Learned estimates of DFT results:

[ML-r²SCAN] film of largely disordered LaV on a-HfSiO4 (remark: a learned potential made the glass): unrelaxed Wad = 3.01 J/m2
[ML-r²SCAN] crystalline IrN on amorphous Al2O3 with 4.5 O/nm² between them (remark: a learned potential made the glass): unrelaxed Wad = 2.35 J/m2
[ML-r²SCAN] film of crystalline SrZrN2 on a-HfO2 (remark: a learned potential made the glass): unrelaxed Wad = 2.28 J/m2
[ML-r²SCAN] crystalline Ag3Nb on amorphous Al2O3 with 2 O/nm² between them (remark: a learned potential made the glass): unrelaxed Wad = 2.10 J/m2
[ML-r²SCAN] film of Pt3La on a-Al2O3 (remark: a learned potential made the glass): unrelaxed Wad = 1.94 J/m2
[ML-r²SCAN] film of AlCa on a-HfSiO4 (remark: a learned potential made the glass): unrelaxed Wad = 2.18 J/m2
[ML-r²SCAN] film of crystalline CuIr on a-ZrO2, with 4.5 interfacial O atoms per nm² (remark: a learned potential made the glass): unrelaxed Wad = 2.07 J/m2
[ML-r²SCAN] AgPt on amorphous ZrO2 (remark: a learned potential made the glass): unrelaxed Wad = 0.87 J/m2
[ML-r²SCAN] film of MgV on a-ZrO2 (remark: a learned potential made the glass): unrelaxed Wad = 2.08 J/m2
[ML-r²SCAN] film of Tl3Cu on a-SiO2 (remark: a learned potential made the glass): unrelaxed Wad = 0.11 J/m2
[ML-r²SCAN] film of Mo3In on a-ZrO2 (remark: a learned potential made the glass): unrelaxed Wad = 1.13 J/m2
[ML-r²SCAN] film of crystalline MoTaC2 on a-HfSiO4, with 7 interfacial O atoms per nm² (remark: a learned potential made the glass): unrelaxed Wad = 1.31 J/m2